Machine-learning estimates, not calculations

compound  theory  remark  ideal work of separation [J m⁻²]
Pm-3m HoHg(110) on Fd-3m ZrW2(100)  ML-estimated r2SCAN+rVV10  -  3.27
CuAl2 (101) (I4/mcm) deposited on Nb (110) (Im-3m)  ML-estimated r2SCAN+rVV10  -  3.53
Fm-3m TbTe(100) on P42/mnm Ti2N(110)  ML-estimated r2SCAN+rVV10  -  2.03
Bi4Se3 (0001) (R-3m) deposited on W (100) (Im-3m)  ML-estimated r2SCAN+rVV10  -  2.71
Re (0001) (P6_3/mmc) deposited on HfO2 (111) (Fm-3m)  ML-estimated r2SCAN+rVV10  this method failed a lab check: work of separation  1.35
TiB2 (0001) (P6/mmm) deposited on CaAgP (10-10) (P-62m)  ML-estimated r2SCAN+rVV10  this method failed a lab check: work of separation  3.56
W (110) (Pm-3n) deposited on Mo3Si (110) (Pm-3n)  ML-estimated r2SCAN+rVV10  -  7.2
LuPd (110) (Pm-3m) deposited on YCu5 (10-10) (P6/mmm)  ML-estimated r2SCAN+rVV10  -  2.88
Cmc21 Si2N2O(100) on R-3c LaAlO3(10-11)  ML-estimated r2SCAN+rVV10  -  3.68
P4/nmm ZrS(001) on Pnnm CrB4(100)  ML-estimated r2SCAN+rVV10  -  2.78
Fm-3m ScS(100) on Fm-3m CaO(100)  ML-estimated r2SCAN+rVV10  this method failed a lab check: work of separation  0.53
Cu3Al (001) (Pmmn) deposited on MgAu (110) (Pm-3m)  ML-estimated r2SCAN+rVV10  -  2.26
PbSe (110) (Fm-3m) deposited on NbRuSb (110) (F-43m)  ML-estimated r2SCAN+rVV10  -  1.97
interface between Bi (0001) and rock salt-type TiC (001)  ML-estimated r2SCAN+rVV10  this method has passed no lab check, and failed one on pairs that react  0.64
Fm-3m ScB12(100) on Pnma Cr3C(011)  ML-estimated r2SCAN+rVV10  -  5.3
Ga2O3 (01-12) (R-3c) deposited on ZrO2 (110) (Pca2_1)  ML-estimated r2SCAN+rVV10  -  1.64